Q: What does ML-r2SCAN+U and PBEsol+U give for PbMnGeO5 (Pbam, #55)?
A: The strongest infrared line is 496 cm-1.

Q: What does ML-r2SCAN+rVV10 and r2SCAN give for cesium strontium iodide (Pnma, #62)?
A: The strongest infrared line is 129 cm-1.

Q: What does ML-r2SCAN+rVV10 and r2SCAN give for Sr2NpGa2P4S17 (P-3m1, #164)?
A: The strongest infrared line is 569 cm-1.

Q: What does ML-DFT (r2SCAN) give for Cu2MgSiS4 (I-42m)?
A: The strongest infrared line is 482 cm-1.

Q: What does ML-r2SCAN+U and HSE06 give for Mg4MnCoMoO9 (I-4m2, #119)?
A: The strongest infrared line is 414 cm-1.

Task: estimate the ML-DFT (r2SCAN) result for Ag2TcF6 (P4_2/mnm, #136).
Answer: strongest infrared line 521 cm-1

Q: What does ML-DFT (r2SCAN) give for Hf2S(PS4)2 (Cmce, #64)?
A: The strongest infrared line is 530 cm-1.

Q: What does ML-DFT (r2SCAN) give for Mn4SiO10 (P4_2/m, #84)?
A: The strongest infrared line is 537 cm-1.